Neural-network predictions for real and hypothetical materials

Nb5Tc3O23(2-1-16) (space group R3, rhombohedral), from the bulk band edges / ML-r2SCAN+rVV10 / ionization potential (IP) 8.77 eV
C8H4F4O (space group P21/c, monoclinic) / ML-r2SCAN meta-GGA / effective mass of a hole (m*_h) 7.8 m0
TiMn4Nb3Fe16 (space group P3m1, trigonal) / ML-r2SCAN meta-GGA / formation energy per atom 0.00 eV atom⁻¹
Ca3Cd5TeSe5S2(11-2) (space group P21, monoclinic), from the bulk band edges / ML-HSE06 hybrid DFT / ionization potential (IP) 6.10 eV
Mo6Ga31 (space group P-1, triclinic), V(Mo)[0] center, Mo-rich / ML-r2SCAN meta-GGA / formation enthalpy 1.67 eV
film of Fe3Sn on 4H-SiC(0001) / ML-r2SCAN with HSE06 band edges (remark: this method failed a lab check) / E_c − E_F at the interface 1.14 eV
germanium dioxide (space group Pbcn, orthorhombic), N(O) center / ML-r2SCAN with HSE06 band edges (remark: further charges may be stable) / (0/-1) charge transition level above the VBM 2.89 eV
TaNbPd2Al2 (space group Pmn21, orthorhombic) / ML-r2SCAN meta-GGA / modulus of rigidity 76 GPa